# Machine-learning estimates for materials that may not exist (not simulated directly)

When the (100) surface of SnC5H5Zn4NS·3H2O [P21] is calculated with ML-r²SCAN+rVV10, the ionisation energy is 5.5 eV. When the (01-12) surface of Ba2HfTaS6 [R-3m] is calculated with ML-DFT (r2SCAN), the meta-GGA (r2SCAN) adsorption energy for *S is -0.7 eV. We ran ML-DFT (r2SCAN) on tetragonal GaZrCo2 [I4/mmm] and found that its bulk modulus K is 156 GPa. When SrO(100) covered by HgF2(100) is calculated with ML-r²SCAN+rVV10 with HSE06 band edges, the valence band step from the substrate to the film is -1.4 eV.